Values estimated by a neural network for possibly hypothetical materials (not simulated directly)

* Cs<sub>2</sub>ScLuTe<sub>4</sub> (P2/m): ML-r2SCAN+rVV10 distance to the next valence band 0.011 eV
* NaCa4B3N6 (Im-3m): ML-DFT (r2SCAN) distance to the next valence band 0.009 eV
* RbLiBTe<sub>5</sub> (P2<sub>1</sub>/c): ML-DFT (r2SCAN) distance to the next valence band 0.008 eV
* K2RbGa3C6O18 (Pmn21): ML-DFT (r2SCAN) distance to the next valence band 0.001 eV
* Cs2BaPuO6 (Fm-3m): ML-DFT (r2SCAN) distance to the next valence band 0.001 eV
* BrCaH₆IO (Pbcm): ML-r2SCAN+rVV10 distance to the next valence band 0.001 eV
* Ca<sub>6</sub>N<sub>3</sub>ClF<sub>2</sub> (P-3m1): ML-DFT (r2SCAN) distance to the next valence band 0.000 eV
* Si(PO<sub>4</sub>)F (P1): ML-DFT (r2SCAN) distance to the next valence band 0.170 eV
* Sm<sub>2</sub>Be<sub>2</sub>GeO<sub>7</sub> (P-42<sub>1</sub>m): ML-DFT (r2SCAN) distance to the next valence band 0.000 eV
* Rb<sub>2</sub>AuBr<sub>5</sub> (I4mm): ML-r2SCAN+rVV10 distance to the next valence band 0.213 eV
* AgGaSeS (Cc): ML-DFT (r2SCAN) distance to the next valence band 0.251 eV
* YScO<sub>3</sub> (Ia-3): ML-DFT (r2SCAN) distance to the next valence band 0.000 eV
* Pr<sub>7</sub>BiO<sub>8</sub>I<sub>8</sub> (P4mm): ML-DFT (r2SCAN) distance to the next valence band 0.019 eV
* BiAsO<sub>3</sub> (P2<sub>1</sub>/c): ML-r2SCAN+rVV10 distance to the next valence band 0.024 eV
* KHgSnBr<sub>5</sub> (C2/c): ML-r2SCAN+rVV10 distance to the next valence band 0.486 eV
* NaBiGe<sub>2</sub>O<sub>6</sub> (C2/c): ML-DFT (r2SCAN) distance to the next valence band 0.214 eV
* Y<sub>2</sub>SnSe<sub>4</sub> (Cmc2<sub>1</sub>): ML-r2SCAN+rVV10 distance to the next valence band 0.339 eV
* Sn<sub>2</sub>GeI<sub>6</sub> (Fdd2): ML-r2SCAN+rVV10 distance to the next valence band 0.124 eV
* TlAg<sub>2</sub>NpO<sub>5</sub> (Immm): ML-DFT (r2SCAN) distance to the next valence band 0.185 eV
* Fr<sub>2</sub>TlInCl<sub>6</sub> (Fm-3m): ML-r2SCAN+rVV10 distance to the next valence band 1.271 eV
* Ca<sub>2</sub>RhTaO<sub>6</sub> (P1): ML-DFT (r2SCAN) distance to the next valence band 0.110 eV
* Na<sub>4</sub>AlNH<sub>4</sub> (P-4m2): ML-r2SCAN+rVV10 distance to the next valence band 0.005 eV
* AcEuCuS<sub>2</sub>F<sub>2</sub> (P2<sub>1</sub>/m): ML-DFT (r2SCAN) distance to the next valence band 0.003 eV
* Li<sub>4</sub>GeSiO<sub>6</sub> (Pmn2<sub>1</sub>): ML-DFT (r2SCAN) distance to the next valence band 0.002 eV
* K<sub>3</sub>NaSe<sub>2</sub> (Ibam): ML-r2SCAN+rVV10 distance to the next valence band 0.003 eV
* Ti₂CdCaO₆ (C2/c, No. 15): ML-DFT (r2SCAN) distance to the next valence band 0.081 eV
* K<sub>5</sub>BaZnBi<sub>2</sub>Sb (C2/m): ML-r2SCAN+rVV10 distance to the next valence band 0.028 eV
* C6H7ClINO4 (P-1): ML-r2SCAN+rVV10 distance to the next valence band 0.020 eV
* C<sub>16</sub>H<sub>20</sub>Te<sub>6</sub>N<sub>6</sub>O<sub>22</sub>Zn (P-1): ML-r2SCAN+rVV10 distance to the next valence band 0.062 eV
* TlSr3BiO6 (R-3c): ML-DFT (r2SCAN) distance to the next valence band 0.160 eV
* Ba<sub>2</sub>CdUS<sub>6</sub> (P2<sub>1</sub>/c): ML-r2SCAN+rVV10 distance to the next valence band 0.002 eV
* AuC<sub>3</sub>NH<sub>5</sub>Cl (P2<sub>1</sub>/m): ML-r2SCAN+rVV10 distance to the next valence band 0.179 eV